Estimated by a model fitted to DFT

{"formula": "BN", "sg": "P63/mmc", "case": "Co interstitial carrying total charge +1, hexagonal", "xc": "ML-predicted HSE06", "migration barrier [eV]": 0.24}
{"formula": "2H-MoS2", "case": "sodium atom occupying a molybdenum site paired with oxygen on the sulfur site", "xc": "ML-predicted HSE06", "remark": "shallow levels aren't counted", "-2/-3 charge-state transition energy above the VBM [eV]": 1.06}
{"formula": "4H-SiC", "case": "B on Si's site next to F on C's site", "xc": "ML-predicted HSE06", "binding energy evaluated at the conduction band's bottom [eV]": 1.25}
{"formula": "α-quartz SiO2", "case": "Sr at a Si site paired with a Zn_Si substitution", "xc": "ML-estimated HSE06", "remark": "shallow levels aren't counted", "(-3/-4) level measured from the valence band maximum [eV]": 4.77}
{"formula": "litharge-type SnO", "case": "N_O substitutional defect and the C-on-Sn substitution on neighbouring sites", "xc": "ML-predicted HSE06", "energy lowering upon pairing, C_Sn(+2) + N_O(-1) → C_Sn–N_O(+1) [eV]": 1.19}
{"formula": "monoclinic HfO2", "case": "In on the Hf sublattice in the first coordination shell of the Li-on-Hf substitution", "xc": "ML-predicted HSE06", "fixed-charge binding energy for In_Hf(0) + Li_Hf(+1) → In_Hf–Li_Hf(+1) [eV]": 0.82}
{"formula": "monoclinic ZrO2", "case": "B_Zr-Y_Zr complex", "xc": "surrogate HSE06", "complex binding energy, B_Zr(-1) + Y_Zr(-1) → B_Zr–Y_Zr(-2) [eV]": 0.26}
{"formula": "bulk 2H-WSe2", "case": "C on Se's site next to Mg on W's site", "xc": "ML-estimated HSE06", "binding energy for E_F pinned at the conduction band's bottom [eV]": -0.89}